We used a machine-learned model to estimate what the named method would give for every value below; these are not calculations or measurements. Some random noise has been added.

Note that the estimated DFT (r2SCAN) segregation energy (best interface site versus semiconductor bulk, negative values favour pile-up) for an interstitial Li atom at the junction of AuCu3 and Si(100) (remark: an idealized interface) is -0.5 eV.
Estimated DFT (r2SCAN) interfacial segregation energy for interstitial C at an interface site in the Pt7Cu (relaxed from COD 9017665)/Si(110) stack (remark: an idealized interface): -2.14 eV.
The predicted segregation energy (energy change on moving the dopant from inside the semiconductor to its most stable interface site) for the Mn interstitial at the interface that Si(110) forms with Y2Au (remark: an idealized interface), using estimated DFT (r2SCAN), is -1.6 eV.
For the segregation energy (energy change on moving the dopant from inside the semiconductor to its most stable interface site) for the C49-TiSi2/Ge(110) interface with the F interstitial (remark: an idealized interface), the estimated DFT (r2SCAN) value is about -2.18 eV.
In this work, the best-site segregation energy (interface minus semiconductor interior) for the Mo3Ge (A15)/Ge(111) heterointerface hosting one Nb atom in an interstitial position (remark: an idealized interface) at the estimated DFT (r2SCAN) level is -2.77 eV.
Note that the estimated DFT (r2SCAN) interface segregation energy (lowest-energy interface site minus semiconductor bulk site) for the Sn-on-Si substitution at the junction of RhBi (relaxed from COD 9008914) and Si(100) (remark: an idealized interface) is -0.08 eV.
For C at an interstitial site at the plane of contact between Y3Si5 and SiGe(110) (remark: an idealized interface), the bulk-to-interface transfer energy (dopant energy at the best interface site minus that in the semiconductor) at the estimated DFT (r2SCAN) level of theory is about -2.20 eV.
Method: estimated DFT (r2SCAN); property: segregation energy (energy change on moving the dopant from inside the semiconductor to its most stable interface site); structure: the Ti2Pd/SiGe(100) heterointerface hosting Sb on the Si sublattice (remark: an idealized interface); value: -1.0 eV.
For Co at an interstitial site at the interface that Si(100) forms with YZn (remark: an idealized interface), the estimated DFT (r2SCAN) segregation energy (minimum dopant energy over interface sites minus its energy within the semiconductor) is -1.9 eV.
In this work, the interface segregation energy (lowest-energy interface site minus semiconductor bulk site) for the ErS/Si(111) interface with N at an interstitial site (remark: an idealized interface) at the estimated DFT (r2SCAN) level is -1.9 eV.
We consider B at a site normally held by Si placed at the Li-on-SiGe(100) interface (remark: an idealized interface), for which the estimated DFT (r2SCAN) interface segregation energy (referenced to the dopant inside the semiconductor, negative if the best interface site attracts it) is -0.5 eV.
Within the estimated DFT (r2SCAN) approximation, the interfacial dopant segregation energy for Te substituting for Si at an interface site in the CoSi2 (fluorite type)/Si(110) stack (remark: an idealized interface) takes the value -1.8 eV.
What does estimated DFT (r2SCAN) give for the bulk-to-interface transfer energy (dopant energy at the best interface site minus that in the semiconductor) of a single Te atom replacing Si at the plane of contact between ScPt and SiGe(100) (remark: an idealized interface)? -2.5 eV.
Here the dopant segregation energy for Mg at a site normally held by Si placed at the Ga-on-Si(111) interface (remark: an idealized interface) is given by estimated DFT (r2SCAN) as -1.3 eV.
